Output of a DFT surrogate for possibly hypothetical materials (not calculations):

monoclinic Ca2 Cr3 Na3 O12 V2 [P21/c]
functional: ML-r2SCAN+U
average electron effective mass: 5.2 m_0

CeSn2 [Imma], (031) surface
functional: ML-DFT-r2SCAN
work function φ: 3.72 eV

rhombohedral Ir32 Mn31 Zn1 [R3m]
functional: ML-DFT-r2SCAN
formation energy per atom: -0.37 eV/atom

tetragonal Be3 C4 Cd1 N8 [I-42m]
functional: an ML model of an optimally tuned hybrid with spin-orbit coupling
predicted band gap: 5.60 eV

Si0.82Mg0.18O0.435N0.924 glass
functional: ML-r2SCAN with HSE06's shift
remark: a learned potential made the glass; this method failed a lab check
predicted optical band gap (Tauc): 4.88 eV

tetragonal Ca3 O8 S4 Sc6 [P43]
functional: ML-evGW0
predicted band gap: 4.35 eV

Fm-3m Pd(100) on P21/c HfO2(10-1)
functional: ML-r2SCAN+rVV10 with HSE06 band edges
remark: this method failed a lab check
n-type SBH: 2.85 eV

Pnma Sr3SiO(010)/C2/m As2Te3(201)
functional: ML-r2SCAN+rVV10 with HSE06 band edges
barrier height for holes going from the film to the substrate: 0.57 eV